Estimates from a network trained on simulations.

We ran ML-r2SCAN on LiLuB [Cmcm] and found that its bulk modulus is 43.1 GPa.